Estimates, from a fitted model

Columns: ML-estimated band gap energy [electron volts]; ML-estimated volume per atom [Å³]; ML-estimated Debye temperature [K]; ML-estimated thermal conductivity [W/(m K)]; ML-estimated formation enthalpy [eV/atom]
SeIBrO3 = 2.5 21.0 170 1.3 -0.43
CsPS6 = 2.9 27.4 170 1.0 -0.59
Y0.94Gd0.06O2 = 4.9 13.27 480 4.4 -3.4
KBa1.4Cd0.6S2 = 3.0 30.9 210 0.9 -1.7
AgGaSiS4 = 3.4 21.4 280 0.9 -0.76
Ag5O4Sb (#36) = 1.8 15.44 170 0.69 -0.54
CdSe0.7Te0.3 (#186) = 1.5 29.6 170 2.7 -0.66
FeBi0.9Sb0.1Se3O9 = 2.5 14.55 280 1.8 -1.1